Values estimated by a neural network (not simulated directly)

formula & space group & case & theory & remark & result \\
\hline
SiO2(100) [I-42d] contacted by trigonal Sb2Te(0001) & - & - & ML-r2SCAN+rVV10 with HSE06 band edges & this method failed a lab check & n-type Schottky barrier height 2.98 eV \\
BaBi3O4SeI & P4/nmm & - & ML-r²SCAN & - & effective hole mass 0.78 m_0 \\
hexagonal Nb2AlC(0001) grown on C49 ZrSi2(021) & - & - & ML-r2SCAN+rVV10 & this method failed a lab check & work of separation W_sep 4.25 J/m² \\
Zn4Ga2ReSb6Pt3(21-30) slab & P-6m2 & - & ML-PBEsol & - & E_surf 0.84 J/m² \\
ZnIn2Te2S2 & C2 & - & ML-r2SCAN+rVV10 & - & shear elastic modulus 19.3 GPa \\
Au3Zn on GaP(001) & - & - & ML-r2SCAN with HSE06 band edges & this method failed a lab check & n-type Schottky barrier height 1.40 eV \\
Ca8Ta2SiGe7O29(101) slab & Cc & - & ML-r²SCAN & - & r2SCAN-calculated adsorption energy E_ads for HCOO -1.26 eV \\
LaSiP3 & Pna2_1 & - & ML-r²SCAN & - & direction-averaged coefficient of linear thermal expansion (CLTE) at 300 K 8.8 ppm/°C \\
Rh3Ti2 & Immm & - & ML-r²SCAN & - & estimated electronic band gap 0.00 eV \\
ScMo2N3 & P6_3/mmc & neutral nitrogen vacancy (V_{N}), N-rich & ML-PBEsol & - & defect formation enthalpy ΔHf 1.20 eV \\
ZrCdBr6 & P-31m & - & ML-HSE06 & - & estimated electronic band gap 3.47 eV \\
SrO & R3m & (11-20) surface, from the bulk band edges & ML-r²SCAN & - & ionization potential 3.76 eV \\